Machine-learned estimates follow: all values approximate what the named method would give, and none is a calculation or measurement. Some random noise has been added.

At the surrogate HSE06 level, the binding energy for neutral pair from neutral constituents (energy released on pairing) for the Mg–Br complex (Mg$_{Al}$–Br$_{O}$) in rhombohedral LaAlO$_3$ (R$\bar{3}$c, No. 167) is about 4.8 eV.
Checked the surrogate HSE06 complex binding energy (neutral pair from neutral constituents, energy cost of separating the pair) for the complex formed by a ruthenium-for-zinc substitution and a chlorine-for-selenium substitution (Ru_{Zn}–Cl_{Se}) in ZnSe and got about 0.47 eV.
If surrogate r2SCAN+rVV10 is used for an overlayer of Ni (111) on cubic perovskite-type KTaO₃ (110) with 0.67 ML of boron at the buried interface (remark: this method failed a lab check: a work of adhesion's change between two substrates), the resulting work of adhesion (energy per area to part the interface into relaxed surfaces, leaving the impurity where the energy is lower) is about 1.5 J/m².
For Re on W's site next to interstitial S in 2H-WS2 (P63/mmc), the pair binding energy for neutral defects (positive = bound) at the surrogate HSE06 level of theory is about 0.6 eV.
As for Mg on Si (001) with an interstitial hafnium atom at the interface (remark: an idealized interface), the bulk-to-interface segregation energy with surrogate r2SCAN comes out at -1.6 eV.
Evaluating the interfacial work of separation (both surfaces relaxed, impurity retained by the one that binds it more strongly) for an interface holding a sheet density of 1.2e15 hydrogen atoms per cm² between TiAl (101) and CrB-type TaB (111) (remark: this method has passed no lab check, and failed one on pairs that react) with surrogate r2SCAN+rVV10 gives 2.32 J/m².
Surrogate HSE06 | the vacancy-dopant cluster SeV in diamond-cubic Ge with the Zr_i defect attached | incremental binding energy (separate cluster and interstitial minus the combined complex, all neutral) | 2.4 eV
Turning to the Os (0001)/B-terminated aluminium diboride-type ScB₂ (0001) interface after the addition of 6.7e14 fluorine atoms per square centimetre (remark: this method has passed no lab check, and failed one on pairs that react), the surrogate r2SCAN+rVV10 work of separation amounts to 1.43 J/m².
If you need the binding energy (positive if they attract) (between neutral defects) for C on Zn's site next to O on Te's site in ZnTe (F-43m), surrogate HSE06 gives 0.7 eV.
Here the relaxed work of separation (cost per unit area of detaching the film, with the impurity on the more favourable face) for the TiAl (101)/HfO₂ (111) (baddeleyite type) junction incorporating 6.2e14 atoms/cm² of oxygen (remark: this method failed a lab check: a work of adhesion's change between two substrates) is given by surrogate r2SCAN+rVV10 as 1.6 J/m².
